Estimated by a model fitted to DFT

We ran ML-predicted r²SCAN+rVV10 on hexagonal LaSeF (0001) covered by cubic ErSb (100) (remark: this method failed a lab check: work of separation) and found that its work of separation is 0.94 J/m².

We ran ML-predicted r²SCAN+rVV10 on orthorhombic Ba₃P₄ (010) covered by rhombohedral MoB₂ (01-12) (remark: this method failed a lab check: work of separation) and found that its work of separation is 2.15 J/m².

When cubic CoCr₂O₄ (110) covered by orthorhombic Sb₂Se₃ (100) is calculated with ML-predicted r²SCAN+rVV10, the work of separation is 0.89 J/m².

When hexagonal Co (10-11) covered by cubic ZrRu (110) is calculated with ML-predicted r²SCAN+rVV10, the work of separation is 4.42 J/m².

We ran ML-predicted r²SCAN+rVV10 on P42/nmc HfO2(001) on Fdd2 Au2O3(010) and found that its work of separation is 2.35 J/m².

When I-42d AgGaSe2(101) on R-3m CuGaO2(01-12) is calculated with ML-predicted r²SCAN+rVV10, the work of separation is 0.86 J/m².

When Fm-3m PtIn2(110) on Pm-3m KMgH3(110) is calculated with ML-predicted r²SCAN+rVV10 (remark: this method failed a lab check: work of separation), the work of separation is 0.99 J/m².

When tetragonal WSi₂ (001) covered by hexagonal MoP (10-11) is calculated with ML-predicted r²SCAN+rVV10, the work of separation is 3.43 J/m².

We ran ML-predicted r²SCAN+rVV10 on tetragonal MoO₂ (100) covered by cubic La (110) and found that its work of separation is 3.02 J/m².

When cubic Si (111) covered by cubic InTe (111) is calculated with ML-predicted r²SCAN+rVV10 (remark: this method failed a lab check: work of separation), the work of separation is 1.66 J/m².

We ran ML-predicted r²SCAN+rVV10 on cubic TiPtGe (100) covered by cubic Ca (100) (remark: this method failed a lab check: work of separation) and found that its work of separation is 2.24 J/m².

When a film of Zr (0001) on RhSi (110) is calculated with ML-predicted r²SCAN+rVV10 (remark: this method has passed no lab check, and failed one on pairs that react), the work of separation is 3.96 J/m².

We ran ML-predicted r²SCAN+rVV10 on Im-3m W(111) on P21/m ZrSe3(101) (remark: this method failed a lab check: work of separation) and found that its work of separation is 2.65 J/m².

When trigonal SnS₂ (0001) covered by hexagonal Mo₂GaC (10-12) is calculated with ML-predicted r²SCAN+rVV10 (remark: this method failed a lab check: work of separation), the work of separation is 1.42 J/m².

When cubic PaIr₃ (100) covered by cubic SrHg (100) is calculated with ML-predicted r²SCAN+rVV10, the work of separation is 3.21 J/m².

We ran ML-predicted r²SCAN+rVV10 on a film of CuAu (101) on CoO-terminated PtCoO₂ (01−11) (remark: this method has passed no lab check, and failed one on pairs that react) and found that its work of separation is 1.99 J/m².

We ran ML-predicted r²SCAN+rVV10 on monoclinic Cu₆Sn₅ (001) covered by cubic Cu (110) and found that its work of separation is 2.71 J/m².

When rhombohedral PtCoO₂ (0001) covered by cubic SrPd₂ (111) is calculated with ML-predicted r²SCAN+rVV10, the work of separation is 3.56 J/m².

When I4/mmm In(001) on Im-3m W(100) is calculated with ML-predicted r²SCAN+rVV10, the work of separation is 3.59 J/m².

When P63/mmc NiSb(10-10) on I-42d CaGeN2(110) is calculated with ML-predicted r²SCAN+rVV10 (remark: this method failed a lab check: work of separation), the work of separation is 0.97 J/m².

We ran ML-predicted r²SCAN+rVV10 on tetragonal FePt (100) covered by monoclinic Ni₃Sn₄ (100) and found that its work of separation is 3.66 J/m².

When P63/mmc Zr(10-10) on Pm-3m HoHg(100) is calculated with ML-predicted r²SCAN+rVV10, the work of separation is 2.84 J/m².

When Fm-3m HfN(100) on Fm-3m NaI(100) is calculated with ML-predicted r²SCAN+rVV10 (remark: this method failed a lab check: work of separation), the work of separation is 0.58 J/m².

We ran ML-predicted r²SCAN+rVV10 on P213 PdGa(100) on P63/mmc V2GaC(0001) and found that its work of separation is 3.85 J/m².